Machine-learning estimates, not calculations

With ML-HSE06, we obtain for an extra Be atom between lattice sites next to one Sb atom in place of a host Si atom in Si-I an energy lowering upon pairing, Sb_Si(+1) + Be_i(0) → Sb_Si–Be_i(+1) of 0.37 eV.
Calculations on substitutional Ga on the C site and the C-on-Si substitution side by side in 3C-SiC with ML-estimated HSE06 (remark: shallow levels aren't counted) yield a depth of the +1/0 level below the CBM of 1.53 eV.
With ML-estimated HSE06, we obtain for the nearest-neighbour pair of a single Na atom replacing Hf and substitutional Zr on the Hf site in monoclinic HfO2 [P21/c] a binding energy of the -1 complex of 0.03 eV.
With estimated HSE06, we obtain for substitutional P on the Al site immediately neighbouring the Mo-on-La substitution in rhombohedral LaAlO3 a binding energy (positive if they attract) (Mo_La(-2) + P_Al(-1) → Mo_La–P_Al(-3)) of 0.79 eV.
Calculations on vacancy-assisted Br on Te sites (with V_Te) in the +1 charge state in zinc-blende ZnTe with estimated r2SCAN yield an activation energy for migration of 1.96 eV.
With surrogate HSE06, we obtain for the Ga_O-N_O complex in cubic CeO2 a pair binding energy (Ga_O(+3) + N_O(-1) → Ga_O–N_O(+2)) of 1.92 eV.
Calculations on the Mg_Al-K_i complex in theta-Al2O3 with ML-predicted HSE06 yield a E_B (neutral) of 6.79 eV.
Calculations on a pair made of a vanadium interstitial defect and a potassium interstitial defect in quartz (silica) [P3221] with ML-predicted HSE yield a binding energy (positive if they attract) (K_i(+1) + vanadium_i(+2) → K_i–vanadium_i(+3)) of -1.33 eV.
Calculations on a single Ta atom replacing Ga as a nearest neighbour of one Si atom in place of a host Ga atom in In0.5Ga0.5As, with In and Ga in alternate (001) planes (the real alloy is mostly random) with ML-predicted HSE06 yield a binding energy for all-neutral constituents of 0.04 eV.
Calculations on magnesium on the silicon site next to substitutional scandium on the silicon sublattice in β-Si3N4 [P63/m] with estimated HSE06 (remark: shallow levels aren't counted) yield a transition level below conduction band (0/-1) of 4.95 eV.
Calculations on phosphorus in place of one nitrogen atom paired with tin at an aluminum site in wurtzite AlN with estimated HSE06 yield a stabilization energy of the pair in P_N(+2) + Sn_Al(+1) → P_N–Sn_Al(+3) of -0.8 eV.
Calculations on the selenium vacancy beside a B_W substitution in 2H-WSe2 with surrogate HSE06 (remark: shallow levels aren't counted) yield a ε(+1/0) above the valence band maximum of 0 eV.
Calculations on interstitially diffusing Au with charge +1 in tetragonal ZrO2 with ML-estimated HSE06 yield a migration barrier of 1.08 eV.
With ML-r2SCAN, we obtain for Cr migration by the interstitial mechanism in BAs [F-43m] (zinc-blende, charge 0) a migration barrier of 2.21 eV.
With ML-estimated HSE06, we obtain for K at a site normally held by Zn next to the F_i defect in InGaZnO4 [P2/m] (an ordered alloy) a pair binding energy (K_Zn(+1) + F_i(0) → K_Zn–F_i(+1)) of 1.15 eV.
With ML-predicted HSE06, we obtain for a nearest-neighbor pair of an extra, interstitial Cl atom and Si in place of one C atom in diamond (C) a binding energy of the complex formed via Si_C(0) + Cl_i(+1) → Si_C–Cl_i(+1) of 0.32 eV.
With surrogate HSE06, we obtain for Re on Ga's site next to interstitial Be in wurtzite GaN [P63mc] a pair binding energy for a Fermi level at the conduction band's bottom of 1.98 eV.
Calculations on the complex formed by the vanadium interstitial and the Co interstitial in anatase TiO₂ [I4₁/amd] with surrogate HSE06 yield a binding energy (Coᵢ⁺² + vanadiumᵢ⁺³ → (Coᵢ–vanadiumᵢ)⁺⁵, positive = bound) of -0.51 eV.
With estimated HSE06, we obtain for the nearest-neighbour pair of Ga substituting for As and F on the As sublattice in cubic GaAs (remark: shallow levels aren't counted) a +1/0 ionization level above the VBM of 0.24 eV.
Calculations on a complex of germanium in place of one hafnium atom and substitutional yttrium on the silicon sublattice in hafnon, HfSiO4 with surrogate HSE06 (remark: shallow levels aren't counted) yield a E(+2/+1) − E_VBM of 0.11 eV.
With surrogate r2SCAN, we obtain for the Au interstitial, q = +3 in CaF2 (fluorite-type) a kinetic barrier to long-range diffusion of 2.2 eV.
With ML-r2SCAN, we obtain for N in interstitial configuration in the +5 charge state in β-Ga2O3 a migration barrier of 1.78 eV.
With surrogate HSE06, we obtain for a single O interstitial next to the O-on-Ge substitution in germanium (remark: shallow levels aren't counted) a ε(+2/+1) referenced to the valence band edge of 0.11 eV.
Calculations on a single Ba atom replacing Ga paired with interstitial Mn at nearest-neighbour distance in zinc-blende GaP [F-43m] with ML-HSE06 (remark: shallow levels aren't counted) yield a +2/+1 thermodynamic level (from VBM) of 0.02 eV.